ML estimates for possibly hypothetical materials (not calculations):

[ML-r2SCAN+rVV10] LaHfTaO6 (Pna2_1, No. 33): average electron effective mass = 2.15 mₑ
[ML-DFT-r2SCAN] ZnCo3Te4 (P-43m): average electron effective mass = 2.28 mₑ
[ML-r2SCAN+rVV10] Sb2Te2S (R-3m, No. 166): average electron effective mass = 0.129 mₑ
[ML-r2SCAN+rVV10] Cs8Li3P5Rh2S20 (P-1, No. 2): average electron effective mass = 6.2 mₑ
[ML-r2SCAN+rVV10] Cs2ThI2Cl4 (C2/m): average electron effective mass = 9.6 mₑ
[ML-r2SCAN+rVV10] PaPbBr6 (R-3, No. 148): average electron effective mass = 5.7 mₑ
[ML-r2SCAN+rVV10] Cs2NpBr4Cl2 (C2/m, No. 12): average electron effective mass = 15.3 mₑ
[ML-r2SCAN+U] Ba2AlMn2IrO7 (Ima2): average electron effective mass = 1.38 mₑ
[ML-r2SCAN, without spin-orbit coupling, over all directions] Ca2La2Sn2O9 (P2_1/m, No. 11): average electron effective mass = 0.52 mₑ
[ML-DFT-r2SCAN] Na2HfAs6Pb5O26 (P-1): average electron effective mass = 1.37 mₑ
[ML-DFT-r2SCAN] sodium lutetium fluoride (P3, No. 143): average electron effective mass = 0.56 mₑ
[ML-DFT-r2SCAN] Na2Sr2MoO6 (C2/m, No. 12): average electron effective mass = 2.9 mₑ
[ML-r2SCAN+U+rVV10] manganese hexafluorotitanate (R-3, No. 148): average electron effective mass = 25.1 mₑ
[ML-r2SCAN+rVV10] Cd3I5 (P3m1): average electron effective mass = 0.47 mₑ
[ML-r2SCAN+U] NaBi2MnO6 (R3, No. 146): average electron effective mass = 3.3 mₑ
[ML-DFT-r2SCAN] Na2ThSeS2 (P1, No. 1): average electron effective mass = 1.37 mₑ